# Estimates from a network trained on simulations for materials that may not exist (not simulated directly)

According to ML-HSE06+SOC, the interface of AlxGa1−xSb (x = 0.5) with GaAs1−xSbx (x = 0.875), pseudomorphic on InAs(001) (remark: this method failed a lab check) has a conduction-band edge of GaAs0.125Sb0.875 above that of Al0.5Ga0.5Sb of -0.5 eV.
According to ML-HSE06+SOC, the interface of GaAs1−xSbx (x = 0.125) with Al0.25Ga0.75As0.9375Sb0.0625, pseudomorphic on GaAs(001) (remark: this method failed a lab check) has a conduction-band edge of Al0.25Ga0.75As0.9375Sb0.0625 above that of GaAs0.875Sb0.125 of 0.2 eV.
At the ML-HSE06+SOC level, the interface of In0.1875Ga0.8125As0.375Sb0.625 with InAs0.25P0.5625Sb0.1875, pseudomorphic on In0.5625Ga0.4375Sb(110) (remark: this method failed a lab check) shows a conduction-band edge of InAs0.25P0.5625Sb0.1875 above that of In0.1875Ga0.8125As0.375Sb0.625 of -0.1 eV.
According to ML-HSE06+SOC, the interface of Ge with Si1−xGex (x = 0.84375), pseudomorphic on GaAs(110) (remark: this method failed a lab check) has a conduction-band edge of Si0.15625Ge0.84375 above that of Ge of 0.0 eV.
According to ML-HSE06+SOC, the interface of Si1−xGex (x = 0.53125) with Si1−xGex (x = 0.5625), pseudomorphic on Si0.75Ge0.25(110) (remark: this method failed a lab check) has a conduction-band edge of Si0.4375Ge0.5625 above that of Si0.46875Ge0.53125 of 0.0 eV.
At the ML-HSE06+SOC level, the interface of HgxMg1−xSe (x = 0.125) with CdxMg1−xTe (x = 0.25), pseudomorphic on Hg0.25Mg0.75Se(001) (remark: this method failed a lab check) shows a conduction-band edge of Cd0.25Mg0.75Te above that of Hg0.125Mg0.875Se of 0.7 eV.
According to ML-HSE06+SOC, the interface of Si1−xGex (x = 0.53125) with Si1−xGex (x = 0.9375), pseudomorphic on Si0.25Ge0.75(001) (remark: this method failed a lab check) has a conduction-band edge of Si0.0625Ge0.9375 above that of Si0.46875Ge0.53125 of 0.3 eV.
According to ML-HSE06+SOC, the interface of InxAl1−xAs (x = 0.375) with Hg0.3125Cd0.6875S0.875Se0.125, pseudomorphic on In0.05Ga0.95As(001) (remark: this method failed a lab check) has a conduction-band edge of Hg0.3125Cd0.6875S0.875Se0.125 above that of In0.375Al0.625As of -1.2 eV.
At the ML-HSE06+SOC level, the interface of InxGa1−xSb (x = 0.3125) with In0.6875Ga0.3125As0.8125Sb0.1875, pseudomorphic on In0.6875Al0.3125Sb(001) (remark: this method failed a lab check) shows a conduction-band edge of In0.6875Ga0.3125As0.8125Sb0.1875 above that of In0.3125Ga0.6875Sb of -0.6 eV.
At the ML-HSE06+SOC level, MgTe/Cd0.6875Mg0.3125Te on CdTe(110) (remark: this method failed a lab check) shows a conduction-band edge of Cd0.6875Mg0.3125Te above that of MgTe of -0.7 eV.
At the ML-HSE06+SOC level, the interface of InxAl1−xN (x = 0.0625) with CdxZn1−xO (x = 0.0625), pseudomorphic on GaN(0001) (remark: this method failed a lab check) shows a conduction-band edge of Cd0.0625Zn0.9375O above that of In0.0625Al0.9375N of -1.5 eV.
At the ML-HSE06+SOC level, the interface of In0.875Al0.125As0.0625P0.9375 with AlxGa1−xSb (x = 0.5625), pseudomorphic on InAs(001) (remark: this method failed a lab check) shows a conduction-band edge of Al0.5625Ga0.4375Sb above that of In0.875Al0.125As0.0625P0.9375 of 0.8 eV.